# Properties predicted by machine learning for real and hypothetical materials (not calculations)

At the ML-DFT-r2SCAN level, monoclinic Au3Pd8Zn20 (space group C2/m) shows a Drude plasma energy ħΩ_p of 5.7 eV.

According to ML-DFT-r2SCAN, orthorhombic Au2Si2Ti5 (space group Cmce) has a Drude plasma energy ħΩ_p of 2.0 eV.

At the ML-DFT-r2SCAN level, cubic La2Tl (space group Fd-3m) shows a Drude plasma energy ħΩ_p of 2.7 eV.

According to ML-DFT-r2SCAN, cubic RuYZn4 (space group F-43m) has a Drude plasma energy ħΩ_p of 2.4 eV.

According to ML-DFT-r2SCAN, La3Al11ZnNi3Pd2 (space group Pmmn) has a Drude plasma energy ħΩ_p of 3.5 eV.

According to ML-DFT-r2SCAN, tetragonal NiZnZr2 (space group P4/mmm) has a Drude plasma energy ħΩ_p of 3.6 eV.

At the ML-DFT-r2SCAN level, MnFePd14 (space group P4/mmm) shows a Drude plasma energy ħΩ_p of 5.2 eV.

At the ML-DFT-r2SCAN level, orthorhombic B4Mn3Ta3 (space group Amm2) shows a Drude plasma energy ħΩ_p of 2.5 eV.

According to ML-DFT-r2SCAN, tetragonal CdGe2Yb2 (space group P4/mbm) has a Drude plasma energy ħΩ_p of 2.6 eV.

According to ML-DFT-r2SCAN, orthorhombic Ni3Pt3Sn2 (space group Pmmm) has a Drude plasma energy ħΩ_p of 2.0 eV.

At the ML-DFT-r2SCAN level, La8ZnIn3Cu12 (space group R-3m) shows a Drude plasma energy ħΩ_p of 2.8 eV.

According to ML-r2SCAN+rVV10, hexagonal SnTaTe2 (space group P63/mmc) has a Drude plasma energy ħΩ_p of 3.8 eV.

At the ML-DFT-r2SCAN level, hexagonal MgNdPt (space group P-62m) shows a Drude plasma energy ħΩ_p of 3.3 eV.

At the ML-r2SCAN+rVV10 level, orthorhombic MnPdRuSe4Te2 (space group Pnma) shows a Drude plasma energy ħΩ_p of 1.9 eV.

At the ML-DFT-r2SCAN level, TiVMnCo (space group P4mm) shows a Drude plasma energy ħΩ_p of 3.7 eV.

According to ML-DFT-r2SCAN, tetragonal Hf2TcZn5 (space group I4/mmm) has a Drude plasma energy ħΩ_p of 3.7 eV.

At the ML-DFT-r2SCAN level, tetragonal As2P8Pr5Sc5 (space group I4/m) shows a Drude plasma energy ħΩ_p of 1.6 eV.

At the ML-DFT-r2SCAN level, Y3In6Ga3SnAu10 (space group Amm2) shows a Drude plasma energy ħΩ_p of 4.2 eV.

At the ML-DFT-r2SCAN level, tetragonal Ag7Pd6PtSi4Zr2 (space group P-4m2) shows a Drude plasma energy ħΩ_p of 3.8 eV.

According to ML-DFT-r2SCAN, hexagonal HfSm3 (space group P-6m2) has a Drude plasma energy ħΩ_p of 2.9 eV.

According to ML-DFT-r2SCAN, orthorhombic Cu2HgMnS4 (space group Immm) has a Drude plasma energy ħΩ_p of 2.5 eV.

At the ML-DFT-r2SCAN level, triclinic IrNi6 (space group P-1) shows a Drude plasma energy ħΩ_p of 4.6 eV.

According to ML-DFT-r2SCAN, tetragonal Pt2Sn2Zr (space group P4/nmm) has a Drude plasma energy ħΩ_p of 3.7 eV.

According to ML-DFT-r2SCAN, orthorhombic AgCa2NiRh3Sc4 (space group Immm) has a Drude plasma energy ħΩ_p of 3.4 eV.